Estimated by a model fitted to DFT

Tungsten substituting for hafnium next to silicon substituting for hafnium in polar orthorhombic hafnium oxide (Pca2_1) was studied in surrogate hybrid DFT (HSE06) (remark: shallow levels aren't counted), where its (1+/0) charge transition level above the VBM equals 3.74 eV.
Within ML-hybrid DFT (HSE06), P on Si's site next to S on Si's site in 4H-SiC (P63mc) is found to have a complex binding energy (isolated defects minus complex) for E_F at midgap of -0.66 eV.